At the ML-r²SCAN with HSE06 band edges level, RuAl on GaSb(110) (remark: this method failed a lab check) shows an electron injection barrier of 0.41 eV. At the ML-r²SCAN with HSE06 band edges level, Y on N-terminated diamond(111) (remark: this method failed a lab check) shows an electron injection barrier of 2.61 eV. According to ML-r²SCAN with HSE06 band edges, OsO2 on SiGe(110) (remark: this method failed a lab check) has an electron injection barrier of 0.58 eV. At the ML-r²SCAN with HSE06 band edges level, Mo3Ga on 6H-SiC(000-1) (remark: this method failed a lab check) shows an electron injection barrier of 1.37 eV. At the ML-r²SCAN with HSE06 band edges level, NbPt2 on diamond(100) (remark: this method failed a lab check) shows an electron injection barrier of 4.23 eV. At the ML-r²SCAN with HSE06 band edges level, Lu3Si5 on Ga2AsP(001) (remark: this method failed a lab check) shows an electron injection barrier of 0.76 eV. At the ML-r²SCAN with HSE06 band edges level, ZrMo2 on InP(100) (remark: this method failed a lab check) shows an electron injection barrier of 0.28 eV. At the ML-r²SCAN with HSE06 band edges level, Zr3In on α-Ga2O3(11-20) (remark: this method failed a lab check) shows an electron injection barrier of 0.16 eV. At the ML-r²SCAN with HSE06 band edges level, PtSn2 on AlSb(001) (remark: this method failed a lab check) shows an electron injection barrier of 0.97 eV. At the ML-r²SCAN with HSE06 band edges level, TiPt8 on AlSb(110) (remark: this method failed a lab check) shows an electron injection barrier of 1.03 eV. At the ML-r²SCAN with HSE06 band edges level, NiBi2 on AlN(0001) (remark: this method failed a lab check) shows an electron injection barrier of 2.29 eV. According to ML-r²SCAN with HSE06 band edges, Sc5Si3 on α-Ga2O3(0001) (remark: this method failed a lab check) has an electron injection barrier of -0.08 eV. At the ML-r²SCAN with HSE06 band edges level, Ag3Sn on AlP(110) (remark: this method failed a lab check) shows an electron injection barrier of 0.97 eV. At the ML-r²SCAN with HSE06 band edges level, ZrMo2 on 3C-SiC(100) (remark: this method failed a lab check) shows an electron injection barrier of 0.42 eV. At the ML-r²SCAN with HSE06 band edges level, YIr2 on BeTe(110) (remark: this method failed a lab check) shows an electron injection barrier of 1.56 eV. According to ML-r²SCAN with HSE06 band edges, TaPd2 on InGaP2(110) (remark: this method failed a lab check) has an electron injection barrier of 0.81 eV.